ML-r²SCAN with HSE06 band edges predicts that Li on Ca's site in CaLaGa3OS6 (P21) (remark: further charges may be stable) has an E(0/1−) - E$_{VBM}$ of 0.70 eV. ML-r²SCAN predicts that a neutral La vacancy in Ca2LaO6Ru (P21/c) (La-rich regime) has a ΔE$_f$ of 10.62 eV. ML-r²SCAN gives cubic Pt$_6$Cd$_2$B (Fm$\bar{3}$m, cubic) a plasma frequency of 4.25 eV. ML-RPBE gives a (0001)-oriented surface of trigonal CaMnRuO$_6$ (P312, trigonal) a RPBE ΔE$_{ads}$(*H) of -1.33 eV. ML-r²SCAN gives a TaB$_2$/InAlAs$_2$ (001) Schottky contact an interfacial energy of 1.34 J/m². ML-r²SCAN predicts that FeZrB metallic glass (atomic ratio Fe:Zr:B = 36:32:32) (remark: a learned potential made the glass) has a density ρ of 6.64 g/cm³. ML-r²SCAN predicts that the (001) surface of CsNb(AsO4)2 (C2/m) (from the bulk band edges) has an ionisation energy of 5.85 eV. ML-r²SCAN+rVV10 gives monoclinic Li$_2$ZnSi$_2$Se$_6$ (P2/m, monoclinic) (at 300 K) a lattice thermal conductivity without isotope scattering of 1.21 W/(m K). ML-r²SCAN+rVV10 predicts that a Li (111)/RbHoS$_2$ (11$\bar{2}$0) stack, coincidence cell 2 (remark: this method failed a lab check) has a W$_{sep}$ of 0.70 J/m². ML-r²SCAN predicts that rhombohedral Ta$_3$B$_2$N$_2$ (R$\bar{3}$m, rhombohedral) has an electron-phonon resistivity at 300 K of 25.6 uOhm cm. ML-r²SCAN+U predicts that a neutral Fe vacancy in Na2CuFeO4 (Cmm2) (Fe-rich) has a ΔE$_f$ of 6.82 eV. ML-r²SCAN+rVV10 with HSE06 band edges predicts that a film of PdP$_2$O$_6$ (010) on HfSiO$_4$ (100), coincidence cell 2 has a valence band step from HfSiO$_4$ to PdP$_2$O$_6$ of -0.32 eV. ML-r²SCAN+rVV10 gives the single-layer InSe/Ir (100) interface a W$_{ad}$ (unrelaxed) of 2.04 J/m². ML-HSE predicts that $\mathrm{Br_{i}}$ in orthorhombic Ag$_2$OsBr$_6$ (Pnma, orthorhombic) (remark: further charges may be stable) has an E(0/1−) - E$_{VBM}$ of 0.96 eV. ML-r²SCAN gives tetragonal TiVInCo$_8$Ni$_5$ (P4/mmm, tetragonal) a shear modulus of elasticity of 91 GPa. ML-r²SCAN gives a-CuHfGe (atomic ratio Cu:Hf:Ge = 23:5:72) (remark: a learned potential made the glass) an E$_{form}$ of 0.21 eV atom⁻¹. ML-r²SCAN+rVV10 gives a (011)-oriented surface of monoclinic YAu$_2$O$_4$ (C2/c, monoclinic) an ionisation energy of 5.71 eV. ML-r²SCAN predicts that Rb3Sc(PO4)2 (P-3m1) has a shear modulus of elasticity of 38.1 GPa. ML-r²SCAN gives CoZrMoB metallic glass (atomic ratio Co:Zr:Mo:B = 65:14:6:15) (remark: a learned potential made the glass) a density ρ of 8.19 g/cm³. ML-r²SCAN predicts that a stack with a mixed oxide of samarium (75%) and magnesium (25%) between amorphous SiO$_2$ and amorphous HfO$_2$ (remark: a learned potential made the glass; this method failed a lab check; the HfO2 is largely crystalline) has a ΔV$_T$ of -0.477 V. ML-HSEsol gives orthorhombic K$_3$TlSnO$_2$F$_4$ (Aea2, orthorhombic) a ΔE$_f$ of -2.30 eV atom⁻¹. ML-r²SCAN predicts that rhombohedral Sc$_4$Co$_2$AuAg (R$\bar{3}$m, rhombohedral) has a plasma frequency of 3.79 eV. ML-r²SCAN gives a-Y$_{21.2}$Si$_{12.3}$Ta$_5$O$_{46.7}$N$_{14.8}$ (remark: a learned potential made the glass) an E$_{form}$ of -2.92 eV atom⁻¹. ML-r²SCAN gives monoclinic Y$_3$Pt$_7$Ga$_4$ (C2/m, monoclinic) a K$_0$ of 151 GPa.